Surrogate-model predictions

Q: What does ML-estimated HSE06 give for the Mg_Ti-Ta_Sr complex in tetragonal SrTiO3?
A: The binding energy (positive if they attract) (Fermi level at mid-gap) is 0.42 eV.

Q: What does ML-estimated HSE06 give for N on O's site next to N on O's site in cubic Y2O3?
A: The binding energy (positive if they attract) (N_O(-1) + N_O(-1) → N_O–N_O(-2)) is -0.26 eV.

Q: What does estimated HSE06 give for substitutional Br on the N sublattice next to Mg in place of one Si atom in β-Si3N4?
A: The pair binding energy (Br_N(+2) + Mg_Si(0) → Br_N–Mg_Si(+2)) is 1.9 eV.

Q: What does ML-r2SCAN give for Be_Zn–V_Zn pair in the -2 charge state in ZnSe (zinc-blende)?
A: The migration barrier is 1.5 eV.

Q: What does ML-predicted HSE06 give for the Al_Ga-Te_O pair in β-Ga2O3?
A: The binding energy associated with Al_Ga(0) + Te_O(+2) → Al_Ga–Te_O(+2) is 0.09 eV.

Q: What does ML-HSE06 give for a tin atom occupying a germanium site beside fluorine on the oxygen site in quartz-type GeO2?
A: The binding energy in the neutral charge state is 0.88 eV.

Q: What does estimated HSE06 give for vacancy-mediated P diffusion in HfSiO4 (I41/amd) (zircon-type, on O's site, paired with a vacancy of O, charge -1)?
A: The migration barrier is 4.13 eV.

Task: estimate the ML-estimated HSE06 result for a complex of Ag at a C site and a S_Si substitution in 3C-SiC.
Answer: stabilization energy of the pair in Ag_C(-2) + S_Si(+1) → Ag_C–S_Si(-1) 3.95 eV

Q: What does surrogate HSE06 give for interstitial O adjacent to B at a site normally held by In in crystalline InGaZnO4, with Ga and Zn ordered in rows (remark: shallow levels aren't counted)?
A: The +1/0 thermodynamic level below the CBM is 1.89 eV.

Q: What does ML-estimated HSE06 give for Zr on the Mg site beside substitutional Se on the O sublattice in rock-salt MgO?
A: The binding energy for all-neutral constituents is 0.49 eV.

Q: What does ML-HSE06 give for a vacant silicon site beside a Sb_Si substitution in Si2N2O (Cmc21)?
A: The binding energy (positive if they attract) (Sb_Si(+1) + v_Si(-2) → Sb_Si–v_Si(-1)) is 2.59 eV.

Task: estimate the ML-estimated r2SCAN result for diffusing Ru interstitials with charge 0 in monoclinic HfO2.
Answer: migration enthalpy 2.63 eV

Task: estimate the ML-predicted HSE06 result for the +2 state of Ta in interstitial configuration in YOF (R-3m) (rhombohedral).
Answer: migration energy 2.05 eV

Q: What does ML-estimated HSE06 give for C on O's site next to F on O's site in zircon, ZrSiO4 (remark: shallow levels aren't counted)?
A: The +3/+1 level, VBM-referenced is 2.47 eV.

Q: What does ML-estimated HSE06 give for Cl on N's site next to interstitial Cr in w-AlN (remark: shallow levels aren't counted)?
A: The transition level above valence band (0/-1) is 5.44 eV.

Q: What does ML-estimated HSE06 give for a complex of substitutional As on the Hf site and one Cr atom in an interstitial position at nearest-neighbour separation in HfZrO4 (Pc) (an ordered alloy)?
A: The energy gain upon As_Hf(+1) + Cr_i(+4) → As_Hf–Cr_i(+5) is 0.38 eV.

Task: estimate the ML-HSE06 result for the V_In-Li_i complex in bixbyite In2O3.
Answer: binding energy with pair and constituents neutral 1.89 eV

Task: estimate the ML-estimated HSE06 result for the Nb_Ga-Sc_Ga complex in wurtzite GaN.
Answer: binding energy (attraction positive) for Nb_Ga(+2) + Sc_Ga(0) → Nb_Ga–Sc_Ga(+2) 0.2 eV

Task: estimate the ML-estimated r2SCAN result for interstitially diffusing Ru in charge state +1 in Cu2O (Pn-3m) (cuprite).
Answer: migration barrier 0.86 eV

Task: estimate the ML-predicted r2SCAN result for Pd in interstitial configuration in the +3 charge state in monoclinic ZrO2.
Answer: hopping barrier for long-range diffusion 3.44 eV

Task: estimate the estimated HSE06 result for the nearest-neighbour configuration of the Y-on-Sn substitution and the Lu-on-Sn substitution in α-SnO (P4/nmm).
Answer: fixed-charge binding energy for Lu_Sn(-1) + Y_Sn(+1) → Lu_Sn–Y_Sn(0) 0.24 eV

Task: estimate the estimated HSE06 result for Na substituting for Al as a nearest neighbour of O at an interstitial site in theta-Al2O3 (C2/m).
Answer: charge-neutral pair binding energy 2.18 eV

Q: What does estimated HSE06 give for the H_i defect directly beside substitutional Fe on the Zn site in ZnTe (F-43m)?
A: The binding energy with the Fermi level at mid-gap is 0.35 eV.

Task: estimate the ML-estimated HSE06 result for a nearest-neighbor pair of a Ta_Mo substitution and Al replacing a Mo atom in bulk 2H-MoS2.
Answer: Fermi-level-dependent binding energy at the valence band's top -0.12 eV

Q: What does surrogate HSE06 give for the F_P-Mg_In complex in zinc-blende InP?
A: The binding energy (positive if they attract) (between neutral defects) is 1.93 eV.

Q: What does ML-hybrid DFT (HSE06) give for Ti on Be's site next to interstitial vanadium (V, which isn't a vacancy) in wurtzite BeO (P63mc) (remark: shallow levels aren't counted)?
A: The acceptor ionization energy (0/-1) is 7.59 eV.

Q: What does ML-predicted HSE06 give for interstitial Na in the first coordination shell of Si substituting for O in rutile SnO2 (P42/mnm) (remark: shallow levels aren't counted)?
A: The transition level above valence band (+3/+1) is 1.87 eV.

Q: What does ML-estimated HSE06 give for substitutional Nb on the Ge site with N substituting for Si as its nearest neighbour in zinc-blende SiGe (an ordered alloy)?
A: The equilibrium binding energy at the conduction band's bottom is 1.34 eV.

Q: What does estimated HSE06 give for the nearest-neighbour pair of Cl on the As sublattice and the O interstitial in CuAu-I ordered InGaAs2 (an ordered alloy)?
A: The binding energy (positive if they attract) (Cl_As(+2) + O_i(0) → Cl_As–O_i(+2)) is 0.34 eV.

Q: What does surrogate HSE06 give for Te on O's site next to interstitial H in wurtzite ZnO (remark: shallow levels aren't counted)?
A: The +2/+1 level relative to the VBM is 0.01 eV.

Q: What does ML-predicted HSE06 give for a chromium interstitial beside a silicon vacancy in α-quartz SiO2 (P3221)?
A: The pair binding energy at total charge -1 is 6.47 eV.

Task: estimate the ML-estimated HSE06 result for Cd on the B site paired with a V_N vacancy in c-BN (remark: shallow levels aren't counted).
Answer: ε(+1/0) above the valence band maximum 1.4 eV